Estimates, from a fitted model

# ML-estimated highest Raman-active frequency [cm⁻¹]; ML-estimated Debye temperature θ_D [K]; ML-estimated bulk modulus K [GPa]; ML-estimated formation energy [eV/at.]; ML-estimated melting point T_m [K]
Nb2CdCu3O9 830 374 101 -1.8 1500
K4Nb2Ge6CO21 1145 401 61 -2.2 1300
YAl3Bi4O12 801 374 105 -2.4 1500
CeO0.3H1.66N0.02 1145 341 68 -1.2 1500
CuN2Ti 714 500 185 -0.79 1700
B3Rh 950 685 250 -0.20 1800
CoSi0.2Al0.8 (P213, no. 198) 427 580 186 -0.54 1800
V12WSe33 368 205 38.6 -0.62 1100
SrP4O10 1274 411 48.3 -2.6 1000
BeGeP2 602 554 93 -0.36 1600
KS(SiO3)2 1188 435 41.6 -2.5 1000
RbAlH4 1845 235 10.1 -0.29 500
Y4Br2O5 (P21, no. 4) 621 340 76 -3.6 2100
Rb4CdP2 340 153 16.9 -0.44 920
BiGa3(BO3)4 1323 503 156 -2.3 1400
CaIr0.9Rh0.1O3 676 397 176 -1.9 1700
K2Pr3MgBr13 220 154 20.2 -2.1 860
Sn2Te3 149 134 31.6 -0.25 780
ZrZnF6 644 311 13.5 -3.5 1000
CsNb5S8 440 300 71 -1.3 1800
Ba2Nb2O7 (Cmc21, no. 36) 858 372 91 -3.2 1700
cesium ozonide 1188 152 15.9 -0.68 570
SrCr2PO11 1171 324 34.7 -2.0 850
Al2InN 544 343 83 -0.44 1000